Rough figures, taken from calculations and perturbed at random.

The approximate hybrid DFT (HSE06) prediction for the energy barrier for three-dimensional migration of interstitial argon diffusion in bixbyite Y₂O₃ (q=0) is 1.74 eV.
In the case of In migration by the interstitial mechanism in WS2 (P63/mmc, bulk 2H, charge +1) (remark: r2SCAN's barrier changed by -0.28 eV from the smaller supercell to the larger, so it may not be converged in the cell's size), the barrier to migration along the (0 0 1) plane from approximate hybrid DFT (HSE06) is about 1.8 eV.
The approximate hybrid DFT (HSE06) value of the barrier to migration along the (0 0 1) plane for interstitial antimony diffusion in bulk 2H-WS₂ (q=0, unpaired electrons: 1) (remark: r2SCAN's barrier changed by -0.34 eV from the smaller supercell to the larger, so it may not be converged in the cell's size) is 0.9 eV.
Within the approximate DFT (r2SCAN) approximation, the energy barrier for three-dimensional migration for interstitial tungsten diffusion in bixbyite Y₂O₃ (q=+6) (remark: In r2SCAN a form with the displaced host atom further from the guest, or the host further rearranged, lies up to 0.9 eV below the lowest compact form) takes the value 2.59 eV.
The barrier to migration in the [0 0 1] direction obtained with approximate DFT (r2SCAN) for interstitial gold diffusion in rutile TiO₂ (q=+3) (remark: The test that the top is a first-order saddle didn't settle) is 1.0 eV.
Question: For oxygen-vacancy-assisted migration of oxygen-site sulfur in anatase TiO₂ (q=+2), what is the energy barrier for three-dimensional migration in approximate hybrid DFT (HSE06)? Answer: 2.3 eV.
Here the energy barrier for three-dimensional migration for interstitial bromine diffusion in diamond-cubic Si (q=+1) (remark: The program warned of excitonic_instability at the lowest form or on the highest hop, so an electronic state may not be the lowest; At the highest saddle the closed shell isn't the lowest electronic state; If the spin changes on the way, to 2 unpaired electrons, the barrier in r2SCAN in the smaller cell could be as low as 1.60 eV) is given by approximate hybrid DFT (HSE06) as about 1.78 eV.
Entry for interstitial tungsten diffusion in zinc blende ZnTe (q=0, unpaired electrons: 4) (remark: The search reached its limit of time before it had tried every likely hop, so a lower path is likelier than usual): approximate hybrid DFT (HSE06) energy barrier for three-dimensional migration = 0.99 eV.
At the approximate hybrid DFT (HSE06) level, the energy barrier for three-dimensional migration for Pd migration by the interstitial mechanism in ZnTe (F-43m, zinc-blende, charge 0) is about 0.43 eV.
For phosphorus-vacancy-assisted migration of phosphorus-site nitrogen in zinc blende InP (q=+1), the approximate hybrid DFT (HSE06) energy barrier for three-dimensional migration is 3.09 eV.
Within approximate DFT (r2SCAN), the energy barrier for three-dimensional migration for interstitial nickel diffusion in rhombohedral LaAlO₃ (q=+1, unpaired electrons: 1) comes to about 2.35 eV.
Note on interstitial tungsten diffusion in wurtzite AlN (q=+2, unpaired electrons: 2): barrier to migration along the (0 0 1) plane with approximate hybrid DFT (HSE06) is 2.1 eV.
In this work, the energy barrier for three-dimensional migration for interstitial bromine diffusion in diamond-cubic Si (q=+1) (remark: The program warned of excitonic_instability at the lowest form or on the highest hop, so an electronic state may not be the lowest; At the highest saddle the closed shell isn't the lowest electronic state; If the spin changes on the way, to 2 unpaired electrons, the barrier in r2SCAN in the smaller cell could be as low as 1.60 eV) at the approximate DFT (r2SCAN) level is about 1.55 eV.
Going by approximate hybrid DFT (HSE06), the energy barrier for three-dimensional migration for interstitial vanadium diffusion in diamond-cubic Ge (q=+1, unpaired electrons: 4) should be 1.3 eV.
If you need the barrier to migration in the [0 0 1] direction for Na migration by the interstitial mechanism in HfO2 (Pca21, polar orthorhombic, charge +1) (remark: 2 of the search's elastic bands or relaxations gave no result, which could hide a lower path), approximate hybrid DFT (HSE06) gives about 2.61 eV.
